Crystal	Symmetry	Case	Functional	Remark	Result
Th$_2$K$_2$Se$_5$	Cmc2$_1$	K on the Th site (K$_\text{Th}$), growth conditions giving the lowest defect formation energy	ML-r2SCAN+rVV10 with HSE06 band edges	further charges may be stable	formation energy with Fermi level in mid gap 0.98 eV
Pd$_3$Fe$_9$Al$_7$TiY$_2$	R-3m	-	ML-r²SCAN	-	plasma frequency 2.56 eV
Sc3Si5 on 3C-SiC(001)	-	-	ML-r²SCAN	-	interface energy 1.84 J/m²
Zn$_2$CaF$_8$	I422	-	ML-r²SCAN	-	electronic permittivity 3.24
Hf	Pm-3n	dilute Mn solute	ML-r²SCAN	-	heat of solution from its element 0.38 eV
CuNNd₂	P4/nmm	(001) face	ML-r2SCAN+rVV10	-	work function 2.59 eV
a-Se-Ge (22 at.% Ge, balance Se)	-	-	ML-r2SCAN+D3	a learned potential made the glass	estimated gap without tail states 1.77 eV
NiFeSi$_2$	P2$_1$	(100) surface plane	ML-r²SCAN	-	work function 4.69 eV